Machine-learning estimates, not calculations

half-Heusler LiAlGe(110) with a SiC(110) [F4̄3m] overlayer / ML-r2SCAN+rVV10 / work per unit area to separate the interface into two free surfaces: 2.43 J/m²
Im-3m Mo(110) on C2/m Zn2V2O7(111) / ML-r2SCAN+rVV10 (remark: this method failed a lab check: work of separation) / work per unit area to separate the interface into two free surfaces: 2.63 J/m²
P63/mmc Ta2AlC(0001) on Fm-3m CoSi2(110) / ML-r2SCAN+rVV10 / work per unit area to separate the interface into two free surfaces: 5.05 J/m²
cubic RbCaF₃(110) with a tetragonal Ta₂Ni(110) overlayer / ML-r2SCAN+rVV10 (remark: this method failed a lab check: work of separation) / work per unit area to separate the interface into two free surfaces: 1.25 J/m²
paraelectric BaAl₂O₄(101̄0) with a fcc Pt(111) overlayer / ML-r2SCAN+rVV10 (remark: this method failed a lab check: work of separation) / work per unit area to separate the interface into two free surfaces: 1.6 J/m²
orthorhombic FeB(001) with a hexagonal Sr(101̄1) overlayer / ML-r2SCAN+rVV10 / work per unit area to separate the interface into two free surfaces: 1.95 J/m²
cubic Li₃Sb(100) with a B2 TbMg(100) overlayer / ML-r2SCAN+rVV10 (remark: this method failed a lab check: work of separation) / work per unit area to separate the interface into two free surfaces: 1.33 J/m²
Ba(110)–NiGe(111) interface / ML-r2SCAN+rVV10 (remark: this method has passed no lab check, and failed one on pairs that react) / reversible work per unit area to separate the interface into two free surfaces: 2.02 J/m²
CsCl-type HoHg(111) with a tetragonal Fe₂B(101) overlayer / ML-r2SCAN+rVV10 / work per unit area to separate the interface into two free surfaces: 2.93 J/m²
trigonal CaMg₂As₂(101̄1) with a trigonal CaCd₂As₂(101̄1) overlayer / ML-r2SCAN+rVV10 / work per unit area to separate the interface into two free surfaces: 1.31 J/m²
CsCl-type YbPd(110) with an α2-Ti₃Al(101̄0) overlayer / ML-r2SCAN+rVV10 / work per unit area to separate the interface into two free surfaces: 2.97 J/m²
L12 Ni₃Si(111) with a rock-salt ThSe(100) overlayer / ML-r2SCAN+rVV10 / work per unit area to separate the interface into two free surfaces: 2.7 J/m²
Cr(110)–B-ended Mo₂B(001) interface / ML-r2SCAN+rVV10 (remark: this method has passed no lab check, and failed one on pairs that react) / reversible work per unit area to separate the interface into two free surfaces: 4.91 J/m²
D03 LaMg₃(100) with an orthorhombic YSi(001) overlayer / ML-r2SCAN+rVV10 / work per unit area to separate the interface into two free surfaces: 1.88 J/m²
tetragonal Mo₂B(001) with a hexagonal Ni₃N(0001) overlayer / ML-r2SCAN+rVV10 / work per unit area to separate the interface into two free surfaces: 5.02 J/m²
cubic Si(111) with a chalcopyrite CuAlTe₂(110) overlayer / ML-r2SCAN+rVV10 / work per unit area to separate the interface into two free surfaces: 1.59 J/m²
cubic ScPdSb(100) with a cubic NbRuSb(110) overlayer / ML-r2SCAN+rVV10 / work per unit area to separate the interface into two free surfaces: 2.09 J/m²
cubic Fe(100) with a hexagonal Tc(101̄0) overlayer / ML-r2SCAN+rVV10 / work per unit area to separate the interface into two free surfaces: 4.77 J/m²
SiO₂(001) [I4̄2d] with a cubic Ir(100) overlayer / ML-r2SCAN+rVV10 (remark: this method failed a lab check: work of separation) / work per unit area to separate the interface into two free surfaces: 2.02 J/m²
rhombohedral AlF₃(011̄2) with a trigonal BaSb₂O₆(101̄2) overlayer / ML-r2SCAN+rVV10 / work per unit area to separate the interface into two free surfaces: 1.07 J/m²
orthorhombic SrN₆(001) with a cubic CrN(100) overlayer / ML-r2SCAN+rVV10 / work per unit area to separate the interface into two free surfaces: 0.82 J/m²
cubic V₃Si(100) with a monoclinic Ta₂Se₃(101̄) overlayer / ML-r2SCAN+rVV10 / work per unit area to separate the interface into two free surfaces: 1.85 J/m²
Fm-3m Rh2P(110) on I4/mmm Ba2ZnN2(001) / ML-r2SCAN+rVV10 (remark: this method failed a lab check: work of separation) / work per unit area to separate the interface into two free surfaces: 1.26 J/m²
orthorhombic Mg₂SiO₄(010) with a cubic HfRu(110) overlayer / ML-r2SCAN+rVV10 (remark: this method failed a lab check: work of separation) / work per unit area to separate the interface into two free surfaces: 1.97 J/m²